Read every value below as a machine-learned estimate of what the stated method would give, not as a calculation or measurement. Some random noise has been added.

Question: For interstitial Sc at the junction of PtSn4 (relaxed from COD 1522862) and Si(110) (remark: an idealized interface), what is the minimum segregation energy (interface minus semiconductor interior, at the most favourable site) in surrogate r2SCAN? Answer: about -1.97 eV.
The overall cluster binding energy (all species neutral, positive when more stable than the fully separated parts) obtained with surrogate HSE06 for a vacancy decorated with one Zn and three B on adjacent substitutional sites in Ge is about 1.4 eV.
The surrogate r2SCAN result for the segregation energy (dopant energy at the best interface site minus that inside the semiconductor) of amorphous Hf0.6Mg0.4O1.6 on Si(001) with substitutional Be on the Si site at the interface (remark: an idealized interface; a learned potential made the glass) is about -0.5 eV.
The predicted binding energy (drop in energy from two distant neutral defects to one neutral pair) for the first-neighbour pair formed by interstitial Mo and Ti substituting for Al in α-Al2O3, using surrogate HSE06, is about 2.13 eV.
Q: What is the surrogate HSE06 trapping energy (energy released when the neutral cluster binds one more neutral interstitial) for the vanadium interstitial trapped by a monovacancy with two N substituted in its first shell in Ge? A: 4.1 eV.
With surrogate HSE06, the neutral-pair binding energy (positive when the pair is more stable than its separate neutral parts) for a pair of adjacent defects in hafnon, HfSiO4 comprising a vacancy left by a missing Si atom and the Cu_Si substitutional defect is about 1.3 eV.
According to surrogate r2SCAN, the segregation energy for a single Sn atom replacing Ge at the interface of Ge(001) with an overlayer of YSi (remark: an idealized interface) equals about -0.5 eV.
For the best-site segregation energy of substitutional Al at the junction of TiGa3 (relaxed from COD 1533859) and Si(001) (remark: an idealized interface), surrogate r2SCAN yields -1.0 eV.
If surrogate r2SCAN is used for a single Zn interstitial at the interface between ZrGe2 and SiGe(001) (remark: an idealized interface), the resulting segregation energy (final minus initial energy as the dopant leaves the semiconductor interior for the best interface site) is about -1.7 eV.
The surrogate r2SCAN result for the work of separation of the NiAl(110)/MoSi2(001) (molybdenum disilicide structure) stack with F at an areal density of 4.9 nm^-2 between the layers (remark: not checked against measurements) is 0.7 J/m².
Surrogate r2SCAN+rVV10 | an overlayer of W(110) on IrO2(100) (rutile structure) with H impurities at 1.2e15 cm⁻² at the buried interface (remark: this method has passed no lab check, and failed one on pairs that react) | interfacial work of separation (both surfaces relaxed, impurity retained by the one that binds it more strongly) | 3.4 J/m2
Turning to one Al atom in place of a host Sn atom immediately neighbouring one Sb atom in place of a host O atom in SnO (remark: all defects neutral), the surrogate HSE06 defect-pair binding energy amounts to 0.2 eV.
The surrogate r2SCAN segregation energy per dopant atom for one Mg atom in place of a host Si atom in the interfacial region of Ir2Si/Si(110) (remark: an idealized interface) is -2.49 eV.
[surrogate HSE06] The neutral-pair binding energy for a pair of adjacent defects in monolayer WSe2 comprising the Se monovacancy and In occupying one W site is 1.47 eV.
The surrogate r2SCAN+rVV10 functional places the interfacial work of separation (both surfaces relaxed, impurity retained by the one that binds it more strongly) for the TiN(001)/LiTaO3(11-20) (lithium niobate structure) junction incorporating H at 1/3 monolayer coverage (remark: this method failed a lab check: a work of adhesion's change between two substrates) at 0.9 J/m².
